Properties predicted by machine learning for materials that may not exist (not simulated directly).

GaGeCO6 [P21/c] was studied in ML-r²SCAN, where its IR intensity summed over all modes equals 6873 km/mol.
Zn3Ni2B4O12 [P-43m, no. 215] was studied in ML-r2SCAN+U and HSE06, where its IR intensity summed over all modes equals 17160 km/mol.
CaSi4N6 [P-3] was studied in ML-r²SCAN, where its IR intensity summed over all modes equals 14268 km/mol.
AgSnTeO6 [C2/c, no. 15] was studied in ML-r2SCAN and HSE06, where its IR intensity summed over all modes equals 6320 km/mol.
Nd3Ge2PtRhO12 [P-1, no. 2] was studied in ML-r²SCAN, where its IR intensity summed over all modes equals 14432 km/mol.
Within ML-r2SCAN+rVV10 and r2SCAN, In3AsSe3 [Cm] is found to have an IR intensity summed over all modes of 1216 km/mol.
Within ML-r²SCAN, Y5Si6AsN14 [P4bm] is found to have an IR intensity summed over all modes of 32172 km/mol.
Within ML-r2SCAN and HSE06, ZnMn2O4(O2)2 [Fddd, no. 70] is found to have an IR intensity summed over all modes of 7429 km/mol.
BaLu6Si7O24 [P21/m, no. 11] was studied in ML-r²SCAN, where its IR intensity summed over all modes equals 25702 km/mol.
SrHf2O5 [Immm, no. 71] was studied in ML-r²SCAN, where its IR intensity summed over all modes equals 7657 km/mol.
Within ML-r²SCAN, LiI3O8 [P-4, no. 81] is found to have an IR intensity summed over all modes of 8898 km/mol.
Within ML-r²SCAN, Sr2LaNbO6 [P21/c, no. 14] is found to have an IR intensity summed over all modes of 12743 km/mol.
Within ML-r²SCAN, Ba2(BO3)Cl [P321] is found to have an IR intensity summed over all modes of 4308 km/mol.
Within ML-r2SCAN+rVV10 and r2SCAN, Rb9TaCl6O4 [I41/a, no. 88] is found to have an IR intensity summed over all modes of 4238 km/mol.
Within ML-r²SCAN, Ca2MgSi2O7 [P21/c, no. 14] is found to have an IR intensity summed over all modes of 7485 km/mol.
CaMgSe2 [Pmc21, no. 26] was studied in ML-r2SCAN+rVV10 and r2SCAN, where its IR intensity summed over all modes equals 1216 km/mol.
Ti3AlPBr6F6 [P21] was studied in ML-r2SCAN+U and HSE06, where its IR intensity summed over all modes equals 7105 km/mol.
(H3O)CdBr3 [Pnma, no. 62] was studied in ML-r2SCAN+rVV10 and r2SCAN, where its IR intensity summed over all modes equals 6828 km/mol.
Within ML-r2SCAN+U and HSE06, CdMn2WO6 [R3] is found to have an IR intensity summed over all modes of 9799 km/mol.
Within ML-r2SCAN+rVV10 and r2SCAN, SrSn3Te4 [Pm, no. 6] is found to have an IR intensity summed over all modes of 2782 km/mol.
Within ML-r2SCAN+U and HSE06, MgCoSi2O6 [C2/m] is found to have an IR intensity summed over all modes of 6829 km/mol.
Within ML-r2SCAN+rVV10 and r2SCAN, In3AlP4 [I-42m, no. 121] is found to have an IR intensity summed over all modes of 3160 km/mol.
Within ML-r²SCAN, Gd8Nb7VO32 [C2, no. 5] is found to have an IR intensity summed over all modes of 37791 km/mol.
Mg2CdTe3 [Cc, no. 9] was studied in ML-r2SCAN+rVV10 and r2SCAN, where its IR intensity summed over all modes equals 1219 km/mol.